GaSb0.3125As0.6875/Ga0.25In0.75P heterojunction, (001) orientation, at the in-plane lattice constant of In0.625Ga0.375P by ML-HSE06+SOC (remark: this method failed a lab check) → band offset CBM(second layer) − CBM(first layer) -0.06 eV
Ca0.5Sr0.5ZrO3/BaTi0.5Zr0.5O3 heterojunction, (001) orientation, at the in-plane lattice constant of KTaO3 by an ML model of a dielectric-dependent hybrid+SOC (remark: this method failed a lab check) → band offset CBM(second layer) − CBM(first layer) -1.49 eV
Au(100)/ThO2(111) interface by ML-r²SCAN+rVV10 (remark: this method failed a lab check) → work of separation 0.83 J/m2
aluminum titanium selenide AlTi2Se4 (C2/m, No. 12) by ML-HSE → estimated energy gap 0.15 eV
film of Y2C(0001) on LaBO3(011) by ML-r²SCAN+rVV10 with HSE06 band edges (remark: this method failed a lab check) → n-type SBH 1.48 eV
Ca2MnGePbO8 (P-1, No. 2) by ML-r²SCAN → shear modulus G 70 GPa
Ba3MgOsO8 (Pnma) by ML-r²SCAN → orientation-averaged linear expansion coefficient α(300 K) 13.2 ×10⁻⁶ K⁻¹
Mo-Pd-Pt compound MoPd4Pt4 (I4/mmm, No. 139) by ML-GGA-PBEsol → intrinsic resistivity at 300 K 16.3 micro-ohm cm
Zr4N (Pm-3m), (100) surface by an ML model of the study of adsorption in HSE06 (starting from r²SCAN's structures) → ΔE_Cl* (HSE06) -3.01 eV
Tc-Os-Al compound Tc4Os3Al (Pmma, No. 51) by ML-r²SCAN → estimated energy gap 0.00 eV
terbium molybdenum boride Tb3MoB7 (Pbca, No. 61) by ML-r²SCAN → formation enthalpy -0.64 eV/atom
SrMnGeO5 (C2/c, No. 15) by ML-HSE → electronic dielectric constant 4.59
scandium palladium arsenide ScPdAs (F-43m, No. 216) by ML-HSE → estimated energy gap 0.59 eV
Sr-Ni-Sn compound SrNiSn (Pnma, No. 62), Ni–Sn antisite pair, charge: 0 by ML-r²SCAN → energy cost of swapping two nearby atoms 1.88 eV
Al45W55 glass by ML-r²SCAN (remark: a learned potential made the glass; the modulus is about 15% above a fully relaxed glass's) → Young's modulus (Y) 189 GPa
amorphous Ta81Fe19 oxide by ML-r²SCAN+rVV10 (remark: a learned potential made the glass) → ΔE_f -2.92 eV/atom
crystalline W3Al on an a-ZrO2 substrate, with 4.5 interfacial O atoms per nm² by ML-r²SCAN (remark: a learned potential made the glass; this method failed a lab check) → EWF 4.08 eV
SrLaCuS3 (Cmcm), S vacancy, in the growth that favours it most by ML-r²SCAN+rVV10 with HSE06 band edges (remark: further charges may be stable) → E_form (E_F at midgap) 2.75 eV
KSc(SeO3)2 (Pnma, No. 62) by ML-HSE → estimated energy gap 5.56 eV
Ag2SiSe3 (Cc, No. 9) by ML-r²SCAN+rVV10 (remark: without LO-TO splitting) → highest phonon wavenumber at q = 0 (without LO–TO splitting) 464 1/cm
Y-Pd-In compound YPd14In (P1, No. 1) by ML-r²SCAN → plasma frequency 3.16 eV
titanium nitride Ti9N (Cmmm, No. 65), (111) surface by ML-r²SCAN → E_surf 2.18 J/m2
Ca2MgRh2 (C2/c) by ML-r²SCAN → plasma frequency 2.98 eV
Y10CdSe2S4 (P4/mmm, No. 123) by ML-r²SCAN → K_0 75 GPa